Surrogate-model predictions

A complex of substitutional Be on the Hf sublattice and a N_i interstitial in HfO2 (space group Pca21) was studied in ML-estimated HSE06, where its binding energy (positive if they attract) (Fermi level at the host's own trapped hole's level) equals 1.14 eV.